Machine-learning estimates, not calculations

## wurtzite GaN, mobile interstitial Ru carrying total charge +1
ML-HSE06 results
migration barrier: 1.34 eV

## cubic GaAs, As replacing a Ga atom next to Na in place of one Ga atom
ML-HSE06 results
neutral binding energy: 2.25 eV